Properties predicted by machine learning for known or invented materials (not first-principles results)

We ran ML-HSE06+SOC on an Al0.75Ga0.25N/In0.125Al0.875N heterostructure on a (0001) AlN substrate (remark: this method failed a lab check) and found that its ΔEv (Al0.75Ga0.25N relative to In0.125Al0.875N) is -0.21 eV.
When ScH2 on Ge(001) is calculated with ML-r²SCAN with HSE06 band edges (remark: this method failed a lab check), the Schottky barrier height for electrons is 0.38 eV.
When substitutional P on the Se site (P_Se) in KSiSe3 [P-1, triclinic] is calculated with ML-r²SCAN+rVV10 with HSE06 band edges (remark: further charges may be stable), the donor level (+/0) above Ev is 0.83 eV.
We ran ML-r²SCAN on amorphous Zr91Ti9 oxide (remark: a learned potential made the glass) and found that its static dielectric constant is 24.4.
When the Pt3Sn/O-terminated diamond(110) contact is calculated with ML-r²SCAN with HSE06 band edges (remark: this method failed a lab check), the Schottky barrier height for electrons is 3.12 eV.
We ran ML-r²SCAN+rVV10 with HSE06 band edges on monolayer MoS2/Pd(100) (remark: this method failed a lab check) and found that its Schottky barrier height for electrons is 0.94 eV.
We ran ML-r²SCAN+rVV10 with HSE06 band edges on Pnma Fe3C(110) on top of Fd-3m Si(100) (remark: this method failed a lab check) and found that its Schottky barrier height for electrons is 0.60 eV.
When Ca2CdAuSe [P4/mmm] is calculated with ML-r²SCAN, the plasma energy is 4.45 eV.
We ran ML-r²SCAN on the Os/InGaAs2(001) contact and found that its interface energy is 1.84 J/m².
When a (121)-oriented Ti2O surface [Pbcn, orthorhombic] is calculated with ML-r²SCAN, the meta-GGA (r2SCAN) adsorption energy for *F is -2.99 eV.
When InGeTaS5 [Cmc21] is calculated with ML-r²SCAN (remark: without LO-TO splitting), the ω_max(Γ) is 416 cm^-1.
When Au3Ni17Y12La3Sr [I-42m, tetragonal] is calculated with ML-r²SCAN, the predicted band-gap energy is 0.00 eV.
When a-La32.4Zr7.1O55.6N4.8 is calculated with ML-r²SCAN (remark: a learned potential made the glass), the static dielectric constant is 26.8.
We ran ML-r²SCAN+rVV10 on the SnSb2O4 homobilayer (remark: this method failed a lab check) and found that its W_sep is 0.386 J/m².
We ran ML-r²SCAN on crystalline Nb3HfC4 deposited on amorphous ZrO2 (remark: a learned potential made the glass) and found that its work of separation W_sep without relaxation is 1.91 J/m².
We ran ML-r²SCAN on In16Zr8Mg7SrO48 [R3, rhombohedral] and found that its K0 is 162 GPa.
We ran ML-r²SCAN on La4NiAs4Pd2Pt [Amm2] and found that its plasma energy is 1.75 eV.
When crystalline TaAlC2 deposited on amorphous HfO2, interfacial oxygen 7 nm⁻² is calculated with ML-r²SCAN (remark: a learned potential made the glass; this method failed a lab check), the metal gate effective work function is 3.98 eV.
When a (111)-oriented IrMg2MnO6 surface [P2_1/c, monoclinic] is calculated with ML-RPBE, the RPBE adsorption energy of H is -1.40 eV.
When a-Ge26.7Pb9.9O63.4 is calculated with ML-r²SCAN+rVV10 (remark: a learned potential made the glass), the ρ is 5.29 g/cm³.
We ran ML-HSE06 on Bi on Se's site in Rh2Ge3Se3 [R-3] (remark: further charges may be stable) and found that its acceptor level (0/-) above Ev is 0.00 eV.
When Al7Mg [Fm-3m, cubic] is calculated with ML-r²SCAN, the elastic shear modulus is 43.9 GPa.
We ran ML-r²SCAN on ZrMg4Ca7Ba2 [P-3m1, trigonal] and found that its elastic shear modulus is 10.6 GPa.
When paired Bi-on-Si and Si-on-Bi antisites in Bi2Si2O7 [C2/m, monoclinic] (charge: 0) is calculated with ML-r²SCAN, the formation energy of a close antisite pair is 2.28 eV.